Task: estimate the ML-GW (G₀W₀@r2SCAN) result for Na21CaZr12O35(AsO2) (Pm).
Answer: predicted E_gap 4.88 eV

Task: estimate the ML-DFT-HSE06 result for RbLiPu3HgO12 (P2/c).
Answer: predicted E_gap 2.44 eV